# Machine-learning estimates for known or invented materials (not simulated directly)

We ran ML-HSE06 hybrid DFT on Be3As2 (Ia-3) and found that its estimated band gap is 1.22 eV.
We ran ML-r2SCAN meta-GGA on ScSn4C2S (P-6m2) and found that its estimated band gap is 0.00 eV.
We ran ML-r²SCAN and r²SCAN+rVV10 on Ba2AsInS5 (Cmc21) and found that its ε(0) is 24.8.
When monolayer PtSe2 on NbN(100) is calculated with ML-r²SCAN+rVV10, the unrelaxed separation energy per unit area is 1.55 J/m2.
When Ta on Fe's site in FeTaO4 (P2/c) is calculated with ML-r²SCAN with HSE06 band edges (remark: further charges may be stable), the ε(0/-1) − E_v is 3.67 eV.
We ran ML-r2SCAN meta-GGA on Lu2BaO4 (Pnma) (remark: without LO-TO splitting) and found that its highest-frequency Γ mode without LO–TO splitting is 585 1/cm.
When InAs/InAs0.375P0.625 on GaSb(001) is calculated with ML-HSE06 + SOC (remark: this method failed a lab check), the band offset VBM(first layer) − VBM(second layer) is 0.13 eV.
When the (100) surface plane of Ga9Rh2Sr3 (Immm) is calculated with ML-BEEF-vdW, on RPBE's structures, the adsorption energy ΔE_ads of OH calculated with the BEEF-vdW functional is -1.33 eV.